None of the values below was calculated or measured; each is a machine-learned estimate of what the named method would yield. Some random noise has been added.

Applied to a Mn_i-Ta_i pair in α-germanium, estimated HSE gives the binding energy (positive if they attract) (between neutral defects) as 2.30 eV.
For the chlorine-gold pair (Cl_C–Au_i) in 4H-silicon carbide (P6_3mc, no. 186), the association energy for neutral pair from neutral constituents (energy cost of separating the pair) expected from estimated HSE is 1.7 eV.
With the estimated HSE functional, the association energy (neutral pair from neutral constituents, energy cost of separating the pair) for a substitutional antimony impurity adjacent to a substitutional scandium impurity in Si works out to 2.07 eV.
Property: relaxed film-substrate work of separation; system: MnP-type NiGe(011) covered first with an amount of Al equivalent to 1.33 ML and then with Sb(0001) (remark: this method has passed no lab check, and failed one on pairs that react); estimated r2SCAN+rVV10 value: about 0.7 J/m^2.
Note that the estimated HSE E_bind (> 0 is attractive) for neutral defects for a complex of selenium on a lattice site and platinum on a lattice site in diamond-cubic germanium is 1.5 eV.
We consider Al(111) bonded to rutile-type SnO₂(110) with 3.5e14 atoms/cm² of O in between (remark: this method failed a lab check: a work of adhesion's change between two substrates), for which the estimated r2SCAN+rVV10 relaxed film-substrate work of separation is about 2.0 J/m^2.
The neutral-interstitial binding energy obtained with estimated HSE for a cluster of two Be substituted next to a vacancy in Si-I after capturing one Au atom in an interstitial position is 4.8 eV.
We consider Ti(0001) bonded to fluorite-type CaF₂(111) with Si impurities at 1.1e15 cm⁻² in between (remark: this method failed a lab check: a work of adhesion's change between two substrates), for which the estimated r2SCAN+rVV10 relaxed separation energy per unit area is 0.51 J/m^2.
Using estimated HSE, we find that the association energy (energy cost of separating the pair) for neutral pair from neutral constituents for a P–Cr defect pair (P_O–Crᵢ) in rutile SnO₂ is 2.8 eV.
Applied to the Au_i defect at the Si(111) face beneath a layer of HfRh (remark: an idealized interface), estimated r²SCAN gives the interface segregation energy (lowest-energy interface site minus semiconductor bulk site) as -1.84 eV.
The estimated HSE prediction for the pair binding energy (positive if bound) for neutral defects of a S–Br defect pair (SF–BrF) in calcium difluoride (CaF2) (Fm-3m) is about 0.40 eV.
The table lists the estimated r²SCAN energy of segregation (dopant at the optimal interface site minus dopant in the semiconductor) for interstitial Zr where Be₅Au meets Si(100) (remark: an idealized interface) as -1.7 eV.
The table lists the estimated HSE binding energy (positive if they attract) (between neutral defects) for a defect pair of lithium in an interstitial position and hafnium in an interstitial position (Liᵢ–Hfᵢ) in zinc-blende SiGe (F4̄3m, No. 216, chemically ordered alloy) as 0.92 eV.
